Machine-learning estimates for possibly hypothetical materials (not first-principles results).

orthorhombic LaPoAt (Pmmn)
functional: ML-r2SCAN+rVV10 shifted to the HSE06 gap
onset of direct absorption at 10 per μm: 2.55 eV

N20H14F2 (P21/c)
functional: ML-r2SCAN+rVV10 shifted to the HSE06 gap
onset of direct absorption at 10 per μm: 6.77 eV

Bi2Se2Te (Pnma)
functional: ML-r2SCAN+rVV10 shifted to the HSE06 gap
onset of direct absorption at 10 per μm: 1.60 eV

trigonal As(SO4)2Cl (P-3m1)
functional: ML-r2SCAN shifted to the HSE06 gap with spin–orbit coupling
onset of direct absorption at 10 per μm: 4.46 eV